Predictions of a model fitted to DFT for known or invented materials (not calculations).

ML-GW (G₀W₀@HSE06) predicts that Li3PSe4 (space group Pmn21) has a predicted band-gap energy of 3.87 eV.

ML-GW (G₀W₀@HSE06) predicts that triclinic Tb3Si3TeSe6 (space group P-1) (remark: 4f levels left out) has a predicted band-gap energy of 1.66 eV.

ML-GW (G₀W₀@r2SCAN) gives La3GdBr2Cl2O4 (space group P1) a predicted band-gap energy of 6.45 eV.

ML-HSE06 hybrid DFT predicts that triclinic LiHgZn2BS5 (space group P1) has a predicted band-gap energy of 3.09 eV.

ML-HSE06 hybrid DFT gives cubic K4MgTe3O12 (space group Im-3m) a predicted band-gap energy of 2.56 eV.

ML-HSE06 hybrid DFT gives BaAgZn2F8 (space group I-4m2) a predicted band-gap energy of 2.41 eV.

an ML model of an optimally tuned hybrid with spin-orbit coupling predicts that Zr3PaBN6O25 (space group C2/m) has a predicted band-gap energy of 6.73 eV.

ML-HSE06 hybrid DFT gives monoclinic Sc4Hf3S12 (space group C2/m) a predicted band-gap energy of 2.01 eV.

ML-HSE06 hybrid DFT gives Ga2SbTe4 (space group P4/nnc) a predicted band-gap energy of 1.40 eV.

ML-HSE06 hybrid DFT gives Cu3NbTe3Se (space group R3m) a predicted band-gap energy of 1.53 eV.

ML-HSE06 hybrid DFT gives rhombohedral C11H12O3 (space group R3) a predicted band-gap energy of 4.74 eV.

ML-HSE06 hybrid DFT predicts that tetragonal Mn5Ge3O12 (space group I4_1/a) has a predicted band-gap energy of 2.45 eV.

ML-HSE06 hybrid DFT gives Ag2CaMnCl6 (space group R3) a predicted band-gap energy of 4.27 eV.

ML-HSE06 hybrid DFT gives monoclinic TcOF2 (space group C2/m) a predicted band-gap energy of 2.07 eV.

ML-HSE06 hybrid DFT gives tetragonal Na2MgAl2PtO4(PO4)2 (space group I4_1/acd) a predicted band-gap energy of 4.09 eV.

ML-HSE06 hybrid DFT gives monoclinic K7RbBa14Sr2Br40 (space group C2/m) a predicted band-gap energy of 5.42 eV.